Surrogate-model predictions for known or invented materials.

Calculations on a vacant Be site in HgBeS₂ [No. 31] (in the growth limit that most favours this defect) with ML-r2SCAN with HSE06 band edges (remark: further charges may be stable) yield a defect formation enthalpy with the Fermi energy at midgap of 0.87 eV.
With ML-r2SCAN+rVV10 with HSE06 band edges, we obtain for monolayer Sb2Te3 on NiAl(110) (remark: this method failed a lab check) an electron barrier height of -0.26 eV.
With ML-r2SCAN meta-GGA, we obtain for the (201) surface plane of Zr₅Si₄ [No. 64] a WF of 3.94 eV.
With ML-r2SCAN with HSE06 band edges, we obtain for PtSb on top of SiGe (001) (remark: this method failed a lab check) an electron barrier height of 0.84 eV.
Calculations on the (221) surface plane of Ni₂₁Ga₆Sb₂ [No. 8] with ML-r2SCAN meta-GGA yield a r²SCAN adsorption energy of H₂O of -0.59 eV.
With ML-r2SCAN+rVV10, we obtain for GaBO₃ (101̄1) [R3̄c] on a Ge (111) [Fd3̄m] substrate (remark: this method failed a lab check) a work of separation W_sep of 1.00 J/m2.
With ML-r2SCAN+rVV10 with HSE06 band edges, we obtain for CoSi₂ (110)/1L h-BN (remark: this method failed a lab check) an electron barrier height of 3.56 eV.
Calculations on ScB₂ (112̄0) [P6/mmm] on a Bi₂TeO₆ (010) [Cmce] substrate with ML-r2SCAN+rVV10 (remark: this method failed a lab check) yield a work of separation W_sep of 3.98 J/m2.